ML estimates for known or invented materials (not simulated directly).

1. ReGeS3 (R-3): ML-r2SCAN+rVV10 net magnetization 0.00 T